Estimated by a model fitted to DFT

Calculations on a film of Mo₂GaC(101̄2) on dihafnium silicide (211) with ML-predicted r2SCAN+rVV10 yield an ideal work of separation of 3.71 J m-2.